Surrogate-model predictions

Crystal & System & Theory & Binding energy (positive if they attract) (Na_Hf(-3) + v_O(+2) → Na_Hf–v_O(-1)) [eV] \\
\hline
monoclinic HfO$_{2}$ & complex formed by a missing O atom and Hf-site Na & ML-HSE06 hybrid DFT & 2.48 \\